Estimated by a model fitted to DFT

Ru (0001)/NbAu$_2$ (10-10) junction by surrogate r²SCAN+rVV10 -> ideal work of separation (W$_{sep}$) 5.4 J/m²
Fm-3m HfN(100) on F-43m GaSb(100) by surrogate r²SCAN+rVV10 (remark: this method failed a lab check: work of separation) -> ideal work of separation (W$_{sep}$) 1.74 J/m²
I4/mmm MoSi2(110) on Pnma InSbS3(001) by surrogate r²SCAN+rVV10 (remark: this method failed a lab check: work of separation) -> ideal work of separation (W$_{sep}$) 0.89 J/m²
I4/mmm MoSi2(101) on Cmcm HfSi2(010) by surrogate r²SCAN+rVV10 -> ideal work of separation (W$_{sep}$) 3.22 J/m²
YNi$_2$ (111)/SiC (110) (F-43m) junction by surrogate r²SCAN+rVV10 (remark: this method failed a lab check: work of separation) -> ideal work of separation (W$_{sep}$) 3.71 J/m²
NiAl (110)/La$_2$O$_2$S (0001) junction by surrogate r²SCAN+rVV10 (remark: this method failed a lab check: work of separation) -> ideal work of separation (W$_{sep}$) 0.97 J/m²
TbTe (100)/LaPb$_3$ (100) junction by surrogate r²SCAN+rVV10 -> ideal work of separation (W$_{sep}$) 0.94 J/m²
BiInO$_3$ (110)/Ag$_2$BaS$_2$ (10-11) junction by surrogate r²SCAN+rVV10 -> ideal work of separation (W$_{sep}$) 0.73 J/m²
Mo$_2$GaC (10-10)/zinc-blende BN (110) junction by surrogate r²SCAN+rVV10 (remark: this method failed a lab check: work of separation) -> ideal work of separation (W$_{sep}$) 1.13 J/m²
Fm-3m Co(100) on P-43m Cu3VS4(100) by surrogate r²SCAN+rVV10 (remark: this method failed a lab check: work of separation) -> ideal work of separation (W$_{sep}$) 1.84 J/m²
YF$_3$ (101)/Li$_2$S (111) junction by surrogate r²SCAN+rVV10 -> ideal work of separation (W$_{sep}$) 0.71 J/m²
Ru$_2$B$_3$ (10-12)/CoAl (100) junction by surrogate r²SCAN+rVV10 -> ideal work of separation (W$_{sep}$) 5.62 J/m²
Fe (110) on a TiSi$_2$ (111) (C54 type) substrate by surrogate r²SCAN+rVV10 (remark: this method has passed no lab check, and failed one on pairs that react) -> separation work 4.06 J/m²
Au (100)/Zr$_3$Te (100) junction by surrogate r²SCAN+rVV10 -> ideal work of separation (W$_{sep}$) 3.15 J/m²
P42/mnm RuO2(101) on P-3m1 CaMg2As2(10-11) by surrogate r²SCAN+rVV10 (remark: this method failed a lab check: work of separation) -> ideal work of separation (W$_{sep}$) 1.23 J/m²
MgB$_2$ (10-11)/RuSb$_2$ (010) junction by surrogate r²SCAN+rVV10 (remark: this method failed a lab check: work of separation) -> ideal work of separation (W$_{sep}$) 1.57 J/m²